A neutral Co monovacancy (v_{Co}) in Co3VCr8 in No. 47 (Co-rich) was studied in ML-r2SCAN, where its unrelaxed formation energy E_f equals 1.99 eV. A neutral O monovacancy (V_{O}) in Au7O5Br11 in No. 5 (O-rich) was studied in ML-r2SCAN, where its unrelaxed formation energy E_f equals 2.64 eV.